formula & symmetry & case & method & remark & result \\
\hline
Ga0.375In0.625As/In0.625Ga0.375As0.5P0.5 heterojunction, coherently strained to (001)-oriented GaAs & - & - & ML-HSE06+SOC & this method failed a lab check & VBO (In0.625Ga0.375As − In0.625Ga0.375As0.5P0.5) 0.29 eV \\
Ti3AlC2 in contact with AlGaAs2(110) & - & - & ML-r2SCAN with HSE06 band edges & this method failed a lab check & E_c − E_F at the interface 0.64 eV \\
cubic K6MgF8 (potassium magnesium fluoride) & #225 & - & ML-r²SCAN & - & m_e* 0.59 m0 \\
hexagonal tungsten sulfoselenide & #187 & Sb atom occupying a W lattice site (Sb_W) & ML-r2SCAN+rVV10 with HSE06 band edges & further charges may be stable & acceptor level (0/−) above E_v 0.62 eV \\
glassy Y0.6Ta0.25Al0.15Ox & - & - & ML-r2SCAN+rVV10 & a learned potential made the glass & E-modulus 115 GPa \\
Ca2RhPtSn4 & Amm2 & - & ML-r²SCAN & - & predicted band gap 0.00 eV \\
Li2AgSb(110) [F-43m] contacted by YSi2(10-11) [P6/mmm], coincidence cell 2 & - & - & ML-r2SCAN+rVV10 with HSE06 band edges & this method failed a lab check & E_c − E_F at the interface 0.86 eV \\
PbTiO3/PbSnO3 heterojunction, coherently strained to (001)-oriented SrTiO3 & - & - & an ML model of a dielectric-dependent hybrid+SOC & this method failed a lab check & VBO (PbTiO3 − PbSnO3) 0.59 eV \\
amorphous Ge55Ti21Nb18Al6 oxide & - & - & ML-r2SCAN+rVV10 & a learned potential made the glass & formation energy -2.32 eV/atom \\
orthorhombic Li5Zr5Cu3Ag2Te15 & #42 & - & ML-HSE06 & - & predicted band gap 0.65 eV \\
Ga(010) in contact with B-type pentoxide-structured Nb2O5(110) & - & - & ML-r2SCAN+rVV10 & this method failed a lab check & reversible work per unit area to separate the interface into two free surfaces 0.80 J m⁻² \\
trigonal RbSbS2 & #164 & - & ML-r²SCAN & - & ΔH_f -0.77 eV/atom \\